compound	symmetry	system	theory	remark	result
tetragonal YTe₂	#129	-	ML-PBEsol+SOC	-	intrinsic resistivity at 300 K 26.8 μΩ-cm
Cs5Bi4InSe2S8	R-3m	-	ML-r2SCAN meta-GGA	-	high-frequency dielectric constant ε∞ (r2SCAN) 7.05
monoclinic KLaTl₂ReCl₉	#5	-	ML-r2SCAN+rVV10	-	electron effective mass 11.9 m_e
Ti12Sc6As5C12Sb4	P-62m	(0001) surface	ML-r2SCAN meta-GGA	-	workfunction 4.90 eV
monoclinic VNb₅C₅	#12	(001) facet	ML-r2SCAN meta-GGA	-	surface energy per unit area 2.25 J/m^2
trigonal IrSe₂Br	#156	-	ML-r2SCAN+rVV10	-	predicted band-gap energy 1.22 eV
GaP/InₓAl₁₋ₓP (x = 0.125) interface (substrate: InP(110))	-	-	ML-HSE06+SOC	this method failed a lab check	band offset CBM(In₀.₁₂₅Al₀.₈₇₅P) − CBM(GaP) 0.20 eV
amorphous Si89Al11 oxynitride with 55% N	-	-	ML-r2SCAN meta-GGA	a learned potential made the glass	static dielectric constant ε0 6.90
triclinic Zr₇N₈	#2	(112̄) facet	ML-r2SCAN meta-GGA	-	workfunction 2.32 eV
tetragonal CaCe₂ZnS₅	#140	-	ML-HSE06 hybrid DFT	-	ε∞ 6.15
triclinic Si₁₉H₁₇NO₂	#2	-	ML-HSE06 hybrid DFT	-	predicted band-gap energy 2.67 eV
amorphous 53.6SiO₂-29.9HfO₂-13.4TiO₂-3.1Al₂O₃ (mol%)	-	-	ML-r2SCAN+rVV10	a learned potential made the glass	formation energy per atom -3.22 eV per atom
rhombohedral ordered Ga₀.₅Al₀.₅F₃	#148	Ti at the Al position	ML-HSE06 hybrid DFT	further charges may be stable	(0/1+) thermodynamic transition level above the valence band edge 5.42 eV
triclinic C₁₂H₁₇BrSe₂	#2	-	ML-HSE06 hybrid DFT	-	predicted band-gap energy 3.53 eV
cubic HfN (100) on a chalcopyrite CuBS₂ (110) substrate	-	-	ML-r2SCAN+rVV10	this method failed a lab check	interface separation energy 1.30 J/m^2
orthorhombic ordered Ta₁.₅Nb₁.₅Ru	#71	-	ML-r2SCAN meta-GGA	-	unscreened plasma frequency 5.16 eV
cubic NaCl (110)/rhombohedral ScBO₃ (101̄1) interface	-	-	ML-r2SCAN+rVV10 with HSE06 band edges	-	band offset VBM(NaCl) − VBM(ScBO₃) -0.08 eV
triclinic Al₈H₁₄C₈Br₈O₁₅	#2	-	ML-r2SCAN+rVV10	-	E_form -1.47 eV per atom
Cu2ZnSiO4	C2/m	(10-1) surface	ML-r2SCAN+rVV10	-	ionization potential 4.82 eV
monoclinic Zn₂Al₂Te₅	#5	-	ML-r2SCAN+rVV10	-	K0 38.3 GPa
rhombohedral TlY₃O₆	#148	-	ML-HSE06 hybrid DFT	-	ε∞ 3.91
delafossite PtCoO₂ (112̄0) on a cubic La₂O₃ (110) substrate	-	-	ML-r2SCAN+rVV10	this method failed a lab check	interface separation energy 1.68 J/m^2
β-Ga₂O₃ (010)/AuCu interface	-	-	ML-r2SCAN with HSE06 band edges	this method failed a lab check	n-type Schottky barrier 1.30 eV
BeTe (001)/Mo interface	-	-	ML-r2SCAN meta-GGA	-	interfacial energy γ 1.76 J/m^2